These calculated values have been blurred a little, so none is exact

1. polar orthorhombic HfO2, 1NN complex of substitutional Mg on the Hf site with F on the O sublattice: approximate HSE06 (remark: the host may rearrange around Mg_Hf(0)) binding energy with pair and constituents neutral 5.05 eV
2. 4H-SiC, B_Si–V_Si complex in charge state -2, unpaired electrons: 3: approximate r2SCAN diffusion barrier (within the (0 0 1) plane) 3.31 eV
3. monoclinic ZrO2 (P21/c), one Al atom in place of a host Zr atom adjacent to Sr substituting for Zr: approximate HSE06 (remark: the host may rearrange around Al_Zr–Sr_Zr(-1)) -1/-3 thermodynamic level (from VBM) 2.37 eV